Estimates for ideal, clean interfaces

Task: estimate the surrogate r²SCAN+rVV10 result for I4/mmm TiH2(101) on R-3m Sr3V2O8(01-12) (remark: this method failed a lab check: work of separation).
Answer: work of separation 0.88 J m-2